rhombohedral Ba3SrTa2O9 [#166] | ML-r2SCAN + SOC | valence-band spin splitting Δv 0.00 meV
Cs2LiP [Cmcm] | ML-r2SCAN + SOC | valence-band spin splitting Δv 0.00 meV
monoclinic KBa8LiSb6O24 [#8] | ML-r2SCAN + SOC | valence-band spin splitting Δv 0.02 meV
cubic La3Ga5O12 [#230] | ML-r2SCAN + SOC | valence-band spin splitting Δv 0.00 meV
trigonal K3RhU2O9 [#164] | ML-r2SCAN + SOC | valence-band spin splitting Δv 0.00 meV
monoclinic Cs8Te3SeO12 [#14] | ML-r2SCAN + SOC | valence-band spin splitting Δv 0.00 meV
Sc2SnS4 [C2/m] | ML-r2SCAN + SOC | valence-band spin splitting Δv 0.00 meV
triclinic P8H14N4O4 [#2] | ML-r2SCAN + SOC | valence-band spin splitting Δv 0.00 meV
trigonal Ca6N3IBr2 [#164] | ML-r2SCAN + SOC | valence-band spin splitting Δv 0.00 meV
triclinic BaZnCd4S4O2 [#2] | ML-r2SCAN + SOC | valence-band spin splitting Δv 0.00 meV
cubic Fe3ReO8 [#199] | ML-r2SCAN + SOC | valence-band spin splitting Δv 0.47 meV
tetragonal Y2Ge2O5S2 [#139] | ML-r2SCAN + SOC | valence-band spin splitting Δv 0.00 meV
triclinic B10H9S3N2 [#2] | ML-r2SCAN + SOC | valence-band spin splitting Δv 0.00 meV
orthorhombic K3La2ScS6 [#71] | ML-r2SCAN + SOC | valence-band spin splitting Δv 0.00 meV
TaSe2Br6 [P-1] | ML-r2SCAN + SOC | valence-band spin splitting Δv 0.00 meV
tetragonal Ba15Ge5As12Pd8 [#81] | ML-r2SCAN + SOC | valence-band spin splitting Δv 1.26 meV
orthorhombic La2LuAg3O6 [#61] | ML-r2SCAN + SOC | valence-band spin splitting Δv 0.00 meV
monoclinic GdTiO3Cl [#12] | ML-r2SCAN + SOC | valence-band spin splitting Δv 0.00 meV
monoclinic CH6N6O [#14] | ML-r2SCAN + SOC | valence-band spin splitting Δv 0.00 meV
trigonal Cs2In4O7 [#162] | ML-r2SCAN + SOC | valence-band spin splitting Δv 0.00 meV
monoclinic Ba2CaAs14 [#14] | ML-r2SCAN + SOC | valence-band spin splitting Δv 0.00 meV
SrV2O2F8 [P-1] | ML-r2SCAN + SOC | valence-band spin splitting Δv 0.00 meV
triclinic Ge12H9NSe3S2 [#2] | ML-r2SCAN + SOC | valence-band spin splitting Δv 0.00 meV
orthorhombic Sr3Y2SnTe6S [#65] | ML-r2SCAN + SOC | valence-band spin splitting Δv 0.00 meV